Machine-learning estimates, not calculations

ML-r2SCAN+rVV10 predicts that the P6<sub>3</sub>/mmc Dy (10-10)/Fm-3m Co<sub>2</sub>FeAl (100) interface has a W<sub>sep</sub> of 3.6 J/m2. ML-r2SCAN+rVV10 predicts that the Pnma Ir<sub>2</sub>Si (001)/P4/mmm CoPt (001) interface has a W<sub>sep</sub> of 4.2 J/m2. ML-r2SCAN+rVV10 predicts that the I4/mmm WSi<sub>2</sub> (110)/P-3m1 Pd<sub>3</sub>P<sub>2</sub>S<sub>8</sub> (0001) interface (remark: this method failed a lab check: work of separation) has a W<sub>sep</sub> of 0.6 J/m2. ML-r2SCAN+rVV10 gives the P4/mmm TiAl (101)/Pm-3n V<sub>3</sub>Ge (100) interface a W<sub>sep</sub> of 4 J/m2. ML-r2SCAN+rVV10 predicts that R-3m Ti8C5(01-12) on I-4m2 KGa3(112) (remark: this method failed a lab check: work of separation) has a W<sub>sep</sub> of 2 J/m2. ML-r2SCAN+rVV10 predicts that the Fm-3m Ag (100)/Fm-3m SnTe (100) interface (remark: this method failed a lab check: work of separation) has a W<sub>sep</sub> of 1.1 J/m2. ML-r2SCAN+rVV10 gives Fe(110) on Nb-ended NbB2(0001) (aluminium diboride structure) (remark: this method has passed no lab check, and failed one on pairs that react) a W<sub>sep</sub> of 5.2 J/m2. ML-r2SCAN+rVV10 predicts that F-43m AlSb(100) on Fm-3m GeTe(100) has a W<sub>sep</sub> of 0.9 J/m2. ML-r2SCAN+rVV10 gives Ce (001) bonded to Si-terminated W<sub>5</sub>Si<sub>3</sub> (110) (W5Si3 structure) (remark: this method has passed no lab check, and failed one on pairs that react) a W<sub>sep</sub> of 2.9 J/m2. ML-r2SCAN+rVV10 gives the Fd-3m YRh<sub>2</sub> (110)/F-43m InP (110) interface (remark: this method failed a lab check: work of separation) a W<sub>sep</sub> of 2.7 J/m2. ML-r2SCAN+rVV10 predicts that P4/mmm NbIr(101) on P-6m2 WC(11-20) has a W<sub>sep</sub> of 5.3 J/m2. ML-r2SCAN+rVV10 gives the Fd-3m LaMg<sub>2</sub> (111)/P6/mmm TiB<sub>2</sub> (0001) interface a W<sub>sep</sub> of 4.3 J/m2. ML-r2SCAN+rVV10 predicts that the P6<sub>3</sub>/mmc Ta<sub>2</sub>AlC (0001)/P6<sub>3</sub>mc GaN (0001)A interface (remark: this method failed a lab check: work of separation) has a W<sub>sep</sub> of 4.8 J/m2. ML-r2SCAN+rVV10 predicts that the I4/mmm ZrAl<sub>3</sub> (001)/Cc Ga<sub>2</sub>Se<sub>3</sub> (010) interface (remark: this method failed a lab check: work of separation) has a W<sub>sep</sub> of 1.1 J/m2. ML-r2SCAN+rVV10 gives the Pm-3m NbRh<sub>3</sub> (110)/P-3m1 ZrSe<sub>2</sub> (0001) interface (remark: this method failed a lab check: work of separation) a W<sub>sep</sub> of 1.8 J/m2. ML-r2SCAN+rVV10 predicts that the P-31m BaSb<sub>2</sub>O<sub>6</sub> (10-12)/C2/c BiO<sub>2</sub> (100) interface has a W<sub>sep</sub> of 1.2 J/m2. ML-r2SCAN+rVV10 gives the P6/mmm ZrB<sub>2</sub> (0001)/Pm-3m YMg (110) interface a W<sub>sep</sub> of 4.4 J/m2. ML-r2SCAN+rVV10 predicts that the Pm-3m HoHg (100)/P4/mbm RbAlF<sub>4</sub> (100) interface (remark: this method failed a lab check: work of separation) has a W<sub>sep</sub> of 1 J/m2. ML-r2SCAN+rVV10 gives the P4/mmm FePt (001)/Fd-3m Ti<sub>2</sub>C (111) interface a W<sub>sep</sub> of 5 J/m2. ML-r2SCAN+rVV10 predicts that a film of WC(101̄0) [P6̄m2] on Rb₂PtCl₆(111) [Fm3̄m] (remark: this method failed a lab check: work of separation) has a W<sub>sep</sub> of 0.3 J/m2. ML-r2SCAN+rVV10 gives the P4/mmm CoPt (001)/Pm-3m HoTl (111) interface a W<sub>sep</sub> of 3.7 J/m2. ML-r2SCAN+rVV10 gives the P4/nmm ZrSiS (001)/P-3m1 CaZn<sub>2</sub>P<sub>2</sub> (10-11) interface (remark: this method failed a lab check: work of separation) a W<sub>sep</sub> of 0.4 J/m2. ML-r2SCAN+rVV10 gives P6/mmm LaGa2(0001) on Fd-3m YPt2(110) a W<sub>sep</sub> of 2.9 J/m2. ML-r2SCAN+rVV10 predicts that the R-3m Pt<sub>2</sub>Te<sub>3</sub> (0001)/P6<sub>3</sub>mc CdS (0001)A interface (remark: this method failed a lab check: work of separation) has a W<sub>sep</sub> of 0.3 J/m2.